Properties predicted by machine learning for materials that may not exist:

[ML-r²SCAN, of the electrons alone, at long wavelengths] rhombohedral HgSiO₃ (space group R3̄, rhombohedral): refractive index = 2.1
[ML-hybrid DFT (HSE06)] orthorhombic iron scandium fluoride FeScF₅ (space group Immm, orthorhombic): refractive index = 1.46
[ML-r²SCAN+U and HSE06] Ni3Al7O13I (space group F-43c): refractive index = 1.9
[ML-DFT (r2SCAN)] orthorhombic KNa₂AsO₃ (space group Pmmn, orthorhombic): refractive index = 1.64
[ML-PBE0, of the electrons alone, at long wavelengths] BaSr7Ga4Nb4O24 (space group P-43m): refractive index = 2.1
[ML-hybrid DFT (HSE06)] orthorhombic lithium iron bromide LiFeBr₃ (space group Pnma, orthorhombic): refractive index = 1.9
[ML-hybrid DFT (HSE06)] rhombohedral yttrium niobium oxide YNb₃O₆ (space group R32, rhombohedral): refractive index = 2.8
[ML-PBEsol+U] Si4AsN5 (space group P-1): refractive index = 2.2